{"formula": "glassy Se0.63Te0.17Ga0.13Si0.07", "xc": "an ML model of a learned potential", "mass density [g/cm3]": 4.40}
{"formula": "glassy Si0.54Al0.21Ta0.14La0.11Ox", "xc": "an ML model of a learned potential", "mass density [g/cm3]": 3.51}
{"formula": "glassy Sr0.68Si0.17Sc0.08Ta0.07Ox", "xc": "an ML model of a learned potential", "mass density [g/cm3]": 4.42}
{"formula": "glassy strontium silicon tantalum oxynitride (Sr0.5Si0.4Ta0.1O0.874N0.45)", "xc": "an ML model of a learned potential", "mass density [g/cm3]": 4.31}
{"formula": "amorphous Zn54Si37Al9 oxide", "xc": "an ML model of a learned potential", "mass density [g/cm3]": 3.28}
{"formula": "glassy Si0.49Mg0.41Ta0.1Ox", "xc": "an ML model of a learned potential", "mass density [g/cm3]": 3.25}
{"formula": "glassy germanium titanium oxynitride (Ge0.88Ti0.12ON0.667)", "xc": "an ML model of a learned potential", "mass density [g/cm3]": 3.95}
{"formula": "amorphous Al95Mg5 oxide", "xc": "an ML model of a learned potential", "mass density [g/cm3]": 2.93}
{"formula": "glassy silicon tantalum oxynitride (Si0.86Ta0.14O1.505N0.376)", "xc": "an ML model of a learned potential", "mass density [g/cm3]": 3.18}
{"formula": "amorphous Y42Si38Sc20 oxynitride with 23% N", "xc": "an ML model of a learned potential", "mass density [g/cm3]": 4.08}
{"formula": "amorphous As72Al28 oxynitride with 37% N", "xc": "an ML model of a learned potential", "mass density [g/cm3]": 3.90}
{"formula": "glassy Ge0.65Sc0.35Ox", "xc": "an ML model of a learned potential", "mass density [g/cm3]": 3.67}